Estimates from a network trained on simulations for real and hypothetical materials (not first-principles results):

The Ru_{Mg} defect in BaMg₂As₂ (space group I4/mmm) (at the defect's most favorable μ limit) was studied in ML-r2SCAN+rVV10 with HSE06 band edges (remark: further charges may be stable), where its defect formation energy with E_F halfway between the VBM and CBM equals 1.7 eV. Within ML-DFT-r2SCAN, Hf₂ZrPt₉S₁₆O₈ (space group P1) is found to have a m_h of 1.6 m₀. Tl₂NiPuO₆ (space group Cmmm) was studied in ML-r2SCAN+U, where its electron effective mass equals 1.6 m₀. Within ML-r2SCAN+rVV10 with HSE06 band edges, the NbS₂/1L PtSe₂ junction (remark: this method failed a lab check) is found to have an electron injection barrier of 1.6 eV. The (101̄2) surface plane of AlZr₃F₂ (space group P6₃/mmc) was studied in ML-r2SCAN+rVV10, where its work function φ equals 3.5 eV. Within ML-BEEF-vdW, on RPBE's structures, the (0001) surface plane of KAuBiBr (space group P3̄m1) is found to have a N adsorption energy (BEEF-vdW) of 2.3 eV. Within ML-r2SCAN+rVV10 with HSE06 band edges, the Cu(111)/zircon-structured HfSiO₄(100) interface is found to have an electron injection barrier of 2.7 eV. Within ML-DFT-r2SCAN, Hf₂Ti₃CoPd₃Pt (space group P4/mmm) is found to have an E_form of -0.6 eV per atom.